Surrogate-model predictions

α-SnO (P4/nmm), As on O's site next to N on O's site / ML-HSE06 / binding energy when E_F lies at mid-gap: -0.04 eV
wurtzite AlN, W_Al substitutional defect directly beside an interstitial C atom / ML-predicted HSE06 / binding energy of the pair in charge state 0: 3.03 eV
monoclinic ZrO2 (P21/c), 1NN complex of a single Mo atom replacing Zr with the O_i defect / ML-estimated HSE06 / binding energy (attraction positive) for Mo_Zr(0) + O_i(-2) → Mo_Zr–O_i(-2): 0.03 eV
cubic ZnS, nearest-neighbor pair of a vacant Zn site and a N_S substitution / ML-predicted HSE06 / binding energy (Fermi level at mid-gap): -0.92 eV